Rough figures, taken from calculations and perturbed at random.

In the approximate r2SCAN+rVV10 with HSE06 band edges description of P4₂/mnm ruthenium dioxide (100) on a Pnma yttrium scandate (100) substrate (remark: this method failed a lab check: a barrier's change between two metals on one substrate), the hole injection barrier is about 2.66 eV.
Applied to the iron (110)–ML MoSSe (S side down) interface (remark: this method failed a lab check: a barrier's change between two contacts, against spectra), approximate r2SCAN+rVV10 with HSE06 band edges gives the hole injection barrier as 1.17 eV.
This section concerns the interface between Er₃Si₅ and silicon (111), with segregated Cl (remark: this method failed its lab check; 4f levels left out), whose hole injection barrier in approximate r2SCAN with HSE06 band edges is 0.47 eV.
Question: For the a-AlO₀.₆N₀.₆/ML tungsten diselenide interface (remark: a learned potential made the glass; this method failed its lab check), what is the valence band discontinuity (hole barrier) in approximate r2SCAN with hybrid band edges? Answer: about 1.19 eV.
When P6₃/mmc ruthenium (101̄0) on a F4̄3m TaRuSb (110) substrate (remark: this method failed a lab check: a barrier's change between two metals on one substrate) is treated with approximate r2SCAN+rVV10 with HSE06 band edges, the hole injection barrier is 0.79 eV.
This section concerns P6/mmm YCu₅ (0001) on a Pnma magnesium tetraboride (100) substrate (remark: this method failed a lab check: a barrier's change between two metals on one substrate), whose hole injection barrier in approximate r2SCAN+rVV10 with HSE06 band edges is about 0.0 eV.
